Surrogate-model predictions

We ran ML-predicted HSE06 on Ta on Hf's site next to interstitial Li in monoclinic HfO2 (space group P21/c) (remark: shallow levels aren't counted) and found that its transition level above valence band (0/-1) is 5.58 eV.

We ran surrogate HSE06 on Al on Si's site next to S on O's site in HfSiO4 (space group I41/amd) (remark: shallow levels aren't counted) and found that its transition level above valence band (+3/+1) is 1.46 eV.

We ran ML-predicted HSE06 on a Ge vacancy defect neighboring a Be atom occupying a Si lattice site in zinc-blende Si0.5Ge0.5 (an ordered alloy) (remark: shallow levels aren't counted) and found that its transition level above valence band (-1/-2) is 0.39 eV.

When an Y atom occupying a Zr lattice site neighboring a P atom occupying an O lattice site in m-zirconium oxide is calculated with ML-predicted HSE06 (remark: shallow levels aren't counted), the transition level above valence band (+4/+2) is 2.4 eV.

We ran surrogate HSE06 on a P atom occupying a N lattice site neighboring a F atom occupying a N lattice site in hexagonal boron nitride (remark: shallow levels aren't counted) and found that its transition level above valence band (+1/0) is 2.67 eV.

When B on Si's site next to S on O's site in Si2N2O (space group Cmc21) is calculated with ML-estimated HSE06 (remark: shallow levels aren't counted), the transition level above valence band (+3/+2) is 0.29 eV.

We ran estimated HSE06 on the Be interstitial neighboring a Ga vacancy defect in gallium(III) nitride (GaN) (remark: shallow levels aren't counted) and found that its transition level above valence band (+2/+1) is 0.02 eV.

We ran ML-HSE06 on Mg on Ga's site next to Mo on Ga's site in β-Ga2O3 (space group C2/m) (remark: shallow levels aren't counted) and found that its transition level above valence band (+1/0) is 2.45 eV.

When a Ga atom occupying a N lattice site neighboring a C atom occupying a N lattice site in β-trisilicon tetranitride is calculated with surrogate HSE06 (remark: shallow levels aren't counted), the transition level above valence band (-1/-2) is 4.88 eV.

We ran surrogate HSE06 on a Mn atom occupying an Al lattice site neighboring a F atom occupying an O lattice site in alpha-aluminium oxide (remark: shallow levels aren't counted) and found that its transition level above valence band (+1/0) is 2.92 eV.

When Ga on Al's site next to P on Al's site in wurtzite AlN (space group P63mc) is calculated with surrogate HSE06 (remark: shallow levels aren't counted), the transition level above valence band (+2/0) is 3.88 eV.

We ran ML-estimated HSE06 on a Sn atom occupying an In lattice site neighboring a Mo atom occupying an In lattice site in indium(III) phosphide (InP) (remark: shallow levels aren't counted) and found that its transition level above valence band (+2/+1) is 0.88 eV.

When Ga on C's site next to Ga on C's site in 3C-SiC (space group F-43m) is calculated with ML-HSE06 (remark: shallow levels aren't counted), the transition level above valence band (0/-1) is 1.54 eV.

We ran estimated HSE06 on a Ta atom occupying a Ga lattice site neighboring antisite As on the Ga sublattice in gallium(III) arsenide (GaAs) (remark: shallow levels aren't counted) and found that its transition level above valence band (+3/+2) is 0.06 eV.

We ran ML-predicted HSE06 on the Cr interstitial neighboring a Sr atom occupying a La lattice site in rhombohedral perovskite lanthanum aluminum oxide (remark: shallow levels aren't counted) and found that its transition level above valence band (+3/+2) is 0.81 eV.

We ran ML-predicted HSE06 on a Si vacancy defect neighboring a Mg atom occupying a Si lattice site in α-quartz silicon dioxide (space group #154) (remark: shallow levels aren't counted) and found that its transition level above valence band (0/-1) is 2.92 eV.